Machine-learning estimates (not calculations)

* CuReIn$_2$O$_6$ (P2$_1$/c): ML-r2SCAN+U and PBEsol+U ion-clamped dielectric constant 10
* Sr2W2SeSO9 (P312): ML-PBE0 ion-clamped dielectric constant 3.3